Estimated by a model fitted to DFT

The P_Hf substitutional defect in the first coordination shell of P substituting for Hf in HfO2 (Pca21) was studied in estimated HSE06 (remark: shallow levels aren't counted), where its energy of the -2/-4 transition above the valence band top equals 5.23 eV.
Within ML-r2SCAN, Ti atom at an interstitial site in charge state +4 in ZrO2 (tetragonal) is found to have a migration barrier of 2.59 eV.
Within ML-estimated HSE06, one Mo atom in place of a host Ga atom directly beside the Li interstitial in beta-Ga2O3 (C2/m) (remark: shallow levels aren't counted) is found to have a transition level above valence band (+4/+3) of 1.05 eV.
The Zn interstitial adjacent to a single La atom replacing Zn in B4 ZnO was studied in surrogate HSE06, where its binding energy (positive if they attract) (La_Zn(+1) + Zn_i(+2) → La_Zn–Zn_i(+3)) equals -0.86 eV.